Estimates for ideal, clean interfaces

[ML-r2SCAN+rVV10] Im-3m Mo(110) on P4132 Mo3Al2C(110): work of interfacial separation = 4.47 J/m^2
[ML-r2SCAN+rVV10] cadmium(101̄0) on top of silver aluminum sulfide (101) (remark: this method failed a lab check: work of separation): work of interfacial separation = 0.91 J/m^2
[ML-r2SCAN+rVV10] interface between nickel(111) and niobium nitride (110) (remark: this method has passed no lab check, and failed one on pairs that react): work of separation (WoS) = 3.62 J/m^2
[ML-r2SCAN+rVV10] hafnium diboride (101̄1) on top of SrCaGe(001) (remark: this method failed a lab check: work of separation): work of interfacial separation = 1.69 J/m^2